Estimates for ideal, clean interfaces

ML-r2SCAN+rVV10 run on Fm-3m Pt(111) on I4/mmm RbAgO(110) (remark: this method failed a lab check: work of separation) finished: work of separation = 0.9 J/m²
ML-r2SCAN+rVV10 run on R-3m KHoS2(10-14) on P63/mmc YSF(10-10) finished: work of separation = 0.5 J/m²
ML-r2SCAN+rVV10 run on YPt2(111) on a Li2S(111) substrate (remark: this method failed a lab check: work of separation) finished: work of separation = 1.2 J/m²
ML-r2SCAN+rVV10 run on 4H SiC(0001)A on a NiBr2(0001) substrate finished: work of separation = 0.4 J/m²